Estimated by a model fitted to DFT

We ran ML-estimated HSE on titanium on the hafnium site paired with arsenic on the oxygen site in polar orthorhombic hafnium oxide (Pca2$_1$) and found that its binding energy (positive if they attract) (Fermi level at the host's own trapped hole's level) is -0.18 eV.

When nickel at an interstitial site paired with nitrogen on the oxygen site in B1 magnesium oxide is calculated with ML-predicted HSE (remark: shallow levels aren't counted), the transition level above valence band (+1/0) is 2.92 eV.

We ran estimated r²SCAN on interstitial boron (B$_{\mathrm{i}}$) diffusion in bixbyite indium oxide (Ia$\bar{3}$) (q=-1) and found that its migration barrier is 1.93 eV.

We ran ML-predicted HSE on lithium on the zirconium site paired with cadmium on the hafnium site in HZO (HfZrO$_4$) (Pc) (ordered arrangement of the alloy atoms) (remark: shallow levels aren't counted) and found that its transition level below conduction band (-1/-2) is 4.16 eV.